The following values are all machine-learning estimates of the named functional's results, rather than calculations or measurements. Some random noise has been added.

What does surrogate r2SCAN+rVV10 give for the interfacial work of separation of a film of Co(0001) on β-gallia-structured Ga₂O₃(100) with sulfur at 0.20 monolayer coverage at the interface (remark: this method failed a lab check: a work of adhesion's change between two substrates)? about 0.4 J/m².
What does surrogate r2SCAN meta-GGA give for the interface segregation energy (referenced to the dopant inside the semiconductor, negative if the best interface site attracts it) of selenium substituting for Si at the buried interface of ZrGe₂-covered SiGe(001) (remark: an idealized interface)? -1.2 eV.
Q: What is the surrogate HSE06 hybrid DFT binding energy (positive if they attract) (between neutral defects) for the complex formed by interstitial Ti and interstitial Cu in bixbyite diindium trioxide? A: 0.6 eV.
The surrogate r2SCAN+rVV10 functional places the relaxed adhesion energy (work per area to split the interface, minimized over which surface keeps the impurity) for V(110) deposited over 9.8 atoms/nm² of carbon on NiSi₂(110) (remark: this method has passed no lab check, and failed one on pairs that react) at 3.16 J/m².
Estimated dopant segregation energy (positive if the dopant prefers the semiconductor interior to every interface site) for nitrogen on the Si sublattice located at the Si(111)/ReSi boundary (remark: an idealized interface) (surrogate r2SCAN meta-GGA): -1.1 eV.
For the Cu(111)/BaO-terminated BaZrO₃(001) stack with boron at 4.7 atoms per nm² between the layers (remark: not checked against measurements), the relaxed work of separation expected from surrogate r2SCAN meta-GGA is 1.73 J/m².
For phosphorus on the Si sublattice at the interface of Si(001) with an overlayer of YNi (relaxed from COD 2106095) (remark: an idealized interface), the dopant segregation energy (positive if the dopant prefers the semiconductor interior to every interface site) at the surrogate r2SCAN meta-GGA level of theory is about -0.5 eV.
For a system consisting of the complex formed by As on a lattice site and Ni on a lattice site (AsSi–NiSi) in Si, the surrogate HSE06 hybrid DFT complex binding energy (neutral pair from neutral constituents, positive means attraction) is 1.6 eV.
The table lists the surrogate HSE06 hybrid DFT trap binding energy (last interstitial only, all species neutral, positive if trapped) for the zinc interstitial held at a monovacancy with four N substituted in its first shell in Ge as 2.2 eV.
If surrogate r2SCAN+rVV10 is used for the In(101)/C54-structured TiSi₂(010) stack with oxygen at a dose of 4.9e14 cm^-2 between the layers (remark: this method has passed no lab check, and failed one on pairs that react), the resulting relaxed work of separation (impurity left on the energetically preferred surface) is 1.27 J/m².
The surrogate HSE06 hybrid DFT result for the pairing energy (neutral defects, energy released on pairing) of Al on Ga's site next to F on O's site in β-Ga2O3 (C2/m) is 0.56 eV.
The work of separation after relaxation that surrogate r2SCAN meta-GGA assigns to an interface holding 12.2 chlorine atoms per square nanometre between Ag(001) and BaF₂(111) (remark: not checked against measurements) is about 0.3 J/m².
Next is the HfOs/Si(110) interface with an extra niobium atom between lattice sites (remark: an idealized interface), where surrogate r2SCAN meta-GGA puts the bulk-to-interface transfer energy (dopant energy at the best interface site minus that in the semiconductor) at -2.1 eV.
The work of separation for an interface holding 5.6 atoms of silicon per square nanometre between AgMg(110) and Mg-terminated MgB₂(0001) (remark: not checked against measurements), according to surrogate r2SCAN meta-GGA, is 1.5 J/m².
In the surrogate r2SCAN+rVV10 description of OsO₂(110) coated with Pd(111), with an amount of chlorine equivalent to 0.30 ML at the boundary (remark: this method has passed no lab check, and failed one on pairs that react), the film-substrate work of separation (including relaxation, with the impurity remaining on the surface where it is more stable) is 1.0 J/m².
As for a Li–Sb defect pair (Li$_{\mathrm{i}}$–Sb$_{\mathrm{Ge}}$) in Ge, the binding energy (positive if they attract) (between neutral defects) with surrogate HSE06 hybrid DFT comes out at about 0.2 eV.
